About these data: all values are estimated by a machine-learned model of the named method and are neither calculated nor measured. Some random noise has been added.

For an interstitial B atom as a nearest neighbour of an interstitial Mn atom in SnO, the binding energy (drop in energy from two distant neutral defects to one neutral pair) at the ML-estimated HSE06 level of theory is about 0.1 eV.
Density functional theory with ML-estimated HSE06 puts the binding energy (separated minus paired, all defects neutral) for a single O vacancy as a nearest neighbour of substitutional Co on the Mg site in MgO at 1.8 eV.
When an extra B atom between lattice sites and the Ba-on-Si substitution side by side in Si (remark: all defects neutral) is treated with ML-estimated HSE06, the pair binding energy is 3.4 eV.
For a defect pair in germanium with O on a host lattice site next to one Ga atom in place of a host Ge atom, the pair binding strength (energy by which the neutral pair lies below its separate neutral constituents) at the ML-estimated HSE06 level of theory is 1.1 eV.
Here the defect binding energy (pair and separate parts all uncharged, positive means bound) for substitutional Sr on the Ge site and the Ti_i defect in adjacent positions in the germanium lattice is given by ML-estimated HSE06 as 2.6 eV.
Entry for Ir(001) bonded to Ga2O3(11-20) (corundum structure) with 0.82 ML of O in between (remark: this method failed a lab check: a work of adhesion's change between two substrates): ML-estimated r2SCAN+rVV10 work of separation = about 0.8 J/m².
The value we adopt for the ML-estimated r2SCAN impurity-modified work of separation of Tl(0001) in contact with lithium metasilicate-type Li2SiO3(100) across an interface containing 2.0 atoms of Mg per square nanometre (remark: not checked against measurements) is 0.42 J/m2.
What does ML-estimated r2SCAN give for the energy of segregation (dopant at the optimal interface site minus dopant in the semiconductor) of the Na_i defect at an interface site in the Y2In/Si(001) stack (remark: an idealized interface)? -0.85 eV.
